NbMo2N3 [Pmn21, No. 31] | ML-r²SCAN | rigidity modulus 229 GPa